Output of a DFT surrogate

We ran ML-r²SCAN on ZrMgS₃(100) surface in Pnma (from the bulk band edges) and found that its E_vac − E_VBM is 6.50 eV. We ran ML-HSE on C₂H₆N₁₀(100) surface in P1̄ (from the bulk band edges) and found that its E_vac − E_VBM is 7.00 eV. We ran ML-HSE on the (010) surface of Ba3Y10GeO20 in C2/m (from the bulk band edges) and found that its E_vac − E_VBM is 5.13 eV. We ran ML-r2SCAN+U on SnCeF₆(010) surface in P1̄ (from the bulk band edges) and found that its E_vac − E_VBM is 6.90 eV. We ran ML-r2SCAN+U on MnKI₃(110) surface in Pm3̄m (from the bulk band edges) and found that its E_vac − E_VBM is 6.47 eV. When Ti₃Y₄O₁₂(001) surface in P1̄ (from the bulk band edges) is calculated with ML-HSE, the E_vac − E_VBM is 7.64 eV. We ran ML-r²SCAN on the (21-30) surface of Na3Nd9Sn2GeO21 in P63mc (from the bulk band edges) (remark: 4f levels left out) and found that its E_vac − E_VBM is 4.82 eV. We ran ML-r²SCAN on VCs₃O₃S(001) surface in P2₁/m (from the bulk band edges) and found that its E_vac − E_VBM is 4.05 eV.